ML estimates for known or invented materials.

With ML-r2SCAN+rVV10, we obtain for a tetragonal Zn3CdS4(001) slab (I-42m) (from the bulk band edges) an ionisation energy of 5.88 eV.
With ML-HSE06, we obtain for an orthorhombic Gd2Ge2PHO10(121) slab (Pnma) (from the bulk band edges) an ionisation energy of 8.42 eV.
Calculations on a trigonal BaZrV2O8(10-12) slab (P-3m1) (from the bulk band edges) with ML-HSE06 yield an ionisation energy of 8.45 eV.
With ML-r2SCAN, we obtain for a (100) slab of monoclinic Ca2UO5 (dicalcium uranate) (C2/c) (from the bulk band edges) an ionisation energy of 5.00 eV.
Calculations on a monoclinic Sr2ErF7(102) slab (P21/c) (from the bulk band edges) with ML-r2SCAN+rVV10 (remark: 4f levels left out) yield an ionisation energy of 8.71 eV.
With ML-HSE06, we obtain for an orthorhombic antiperovskite Ca3GeO(011) slab (Pnma) (from the bulk band edges) an ionisation energy of 2.53 eV.
Calculations on a tetragonal In2TeS4(113) slab (P42/mcm) (from the bulk band edges) with ML-r2SCAN+rVV10 yield an ionisation energy of 5.99 eV.
Calculations on a (130) slab of orthorhombic ZnFe2O4 (zinc iron oxide) (Cmcm) (from the bulk band edges) with ML-r2SCAN+U yield an ionisation energy of 5.49 eV.